These calculated values have been blurred a little, so none is exact

{"compound": "4H-SiC", "space_group": "P6₃mc, No. 186", "system": "interstitial chromium diffusion, singly positive, unpaired electrons: 1", "method": "approximate hybrid DFT (HSE06)", "remark": "If the spin changes on the way, to 3 unpaired electrons, the barrier in r2SCAN could be as low as 3.01 eV; If the spin changes on the way, to 3 unpaired electrons, the barrier in HSE06 could be as low as 3.01 eV; If the spin changes on the way, to 5 unpaired electrons, the barrier in r2SCAN in the smaller cell could be as low as 3.12 eV", "barrier to migration along the (0 0 1) plane [eV]": 3.64}
{"compound": "HfZrO₄", "space_group": "Pc, No. 7", "system": "aluminum atom occupying a zirconium lattice site next to a magnesium atom occupying a hafnium lattice site (AlZr–MgHf), chemically ordered alloy", "method": "approximate hybrid DFT (HSE06)", "remark": "the host may rearrange around Al_Zr–Mg_Hf(-1); Al_Zr–Mg_Hf can rearrange into a lower defect", "pairing energy for (Al(Zr)–Mg(Hf))¹⁻ formed from Al(Zr)⁰ + Mg(Hf)¹⁻ (positive if bound) [eV]": 1.01}